At the ML-r²SCAN with HSE06 band edges level, Be on B's site in Mg3BN3 (space group P4/mmm) (remark: further charges may be stable) shows an ε(0/1-) − Ev of 0.12 eV.
At the ML-r²SCAN+rVV10 level, K₂Se₃(100)/RbSmSe₂(0001) (remark: this method failed a lab check) shows a separation work of 0.27 J/m².
According to ML-HSE06, La3O3(AsO4) (space group C2/m) has a predicted bandgap of 5.20 eV.
According to ML-r2SCAN, a neutral vacant O site (Va_O) in Li₃MgTaO₅ (space group #2) (oxygen chemical potential at its upper limit) has an E_form of 6.95 eV.